Estimates, from a fitted model

Columns: ML-estimated volume per atom [Å³]; ML-estimated shear modulus [GPa]
Sn₄BeSr₅ZnP₁₀ 24.5 30.6
Cs2BaCl4 35.0 9.3
W₂Ni₃SeO₁₁ 11.30 58
Na3ErSi3H2O10 12.19 31.7
Ti2NiGa 14.84 57
La12B6I17 32.9 13.7
AgTi3O6 11.87 56
LaSn3Ir 24.0 38.0
Sr₂Te 37.6 18.2
SeCl₂O 24.5 5.2
Rb2Be2PbF8 14.55 19.6
Ni₄MgLu 14.01 62
B3AsH5PbC2 11.91 17.9
Sc3OsSe7 22.0 29.2
WMgSiO₆ 11.00 84
Ce₄As₆Ru₇ 18.15 63